ML estimates for materials that may not exist.

crystal & symmetry & case & theory & migration barrier [eV] \\
\hline
Ca$_{3}$Ni$_{7}$B$_{2}$ & R-3m & interstitial Ca (Ca$_\text{i}$) diffusion, path: the easiest & ML-r2SCAN on a learned potential's paths & 0.53 \\
Bi$_{2}$Si$_{2}$O$_{7}$ & C2/m & Bi vacancy migration, ion charge: 3, path: the easiest & ML-HSE06 on a learned potential's paths & 1.62 \\
BaAu$_{2}$NbS$_{4}$ & I4/mmm & S vacancy migration, path: the easiest & ML-r2SCAN+rVV10 on a learned potential's paths & 0.73 \\
Ba$_{2}$Ti$_{7}$O$_{16}$ & R-3 & Ba vacancy migration, ion charge: 2, path: the easiest & ML-HSE06 on a learned potential's paths & 1.42 \\
ordered Ga$_{0.5}$In$_{0.5}$Sb & P-4m2 & In vacancy migration, ion charge: 3, path: the easiest & ML-r2SCAN+rVV10 on a learned potential's paths & 1.57 \\
RbLiSe$_{3}$O$_{10}$ & P-1 & interstitial Li (Li$_\text{i}$) diffusion, ion charge: 1, path: the easiest & ML-HSE06 on a learned potential's paths & 0.47 \\
Ca$_{2}$La$_{6}$Zn$_{3}$Au$_{3}$ & P4/mmm & interstitial Ca (Ca$_\text{i}$) diffusion, path: the easiest & ML-r2SCAN on a learned potential's paths & 0.29 \\
SnSe & Pnma & Se vacancy migration, ion charge: -2, path: the easiest & ML-HSE06 on a learned potential's paths & 0.64 \\
ordered CdTe$_{0.875}$S$_{0.125}$ & F-43m & Cd vacancy migration, ion charge: 2, path: the easiest & ML-HSE06 on a learned potential's paths & 0.88 \\
La$_{2}$SbSi & P4/mmm & interstitial La (La$_\text{i}$) diffusion, path: the easiest & ML-r2SCAN+rVV10 on a learned potential's paths & 0.44 \\
MoCu$_{4}$ & I4/mmm & Cu vacancy migration, path: the easiest & ML-r2SCAN on a learned potential's paths & 0.58 \\
BiV$_{2}$SbO$_{8}$ & Fmmm & vanadium vacancy migration, ion charge: 1, path: the easiest & ML-r2SCAN on a learned potential's paths & 2.46 \\